monoclinic Sn4 Sr1 Te5(100) slab (P21, #4) by ML-r²SCAN+rVV10 => surface energy γ 0.31 J/m2
tetragonal C1 Hf3 Sb1 Sn6 Ti3(110) slab (P4/mmm, #123) by ML-r²SCAN+rVV10 => surface energy γ 1.01 J/m2